These calculated values have been blurred a little, so none is exact

Compound & Symmetry & Case & Functional & Remark & Result \\
\hline
zinc-blende ZnSe & F-43m & Se vacancy & approximate HSE & - & transition level below conduction band (+2/0) 0.65 eV \\
zinc oxide & - & complex formed by an O monovacancy and an Al atom occupying a Zn lattice site & approximate HSE & - & transition level below conduction band (+3/+1) 1.15 eV \\
sinoite (disilicon dinitride oxide) & - & complex formed by a C atom occupying a N lattice site and a B atom occupying a Si lattice site & approximate HSE & B_Si–C_N can rearrange into a lower defect & transition level below conduction band (-1/-2) 2.94 eV \\
gallium arsenide & - & complex formed by a Se atom occupying an As lattice site and antisite Ga on the As sublattice & approximate HSE & - & transition level below conduction band (0/-1) 0.33 eV \\
aluminum nitride & - & complex formed by an Al monovacancy and a Be atom occupying an Al lattice site & approximate HSE & Be_Al–v_Al can rearrange into a lower defect & transition level below conduction band (-1/-2) 3.29 eV \\
cubic yttrium oxide & Ia-3 & complex formed by an O monovacancy and an Al atom occupying an Y lattice site & approximate HSE & - & transition level below conduction band (+1/0) 1.06 eV \\
h-BN & P63/mmc & O on N's site next to O on N's site & approximate HSE & - & transition level below conduction band (0/-1) 0.34 eV \\
monoclinic ZrO2 & P21/c & Ga on Zr's site next to Hf on Zr's site & approximate HSE & the host may rearrange around Ga_Zr–Hf_Zr(+1) & transition level below conduction band (+1/0) 4.32 eV \\
silicon & - & complex formed by a substitutional S atom and a substitutional C atom & approximate HSE & - & transition level below conduction band (+1/0) 0.72 eV \\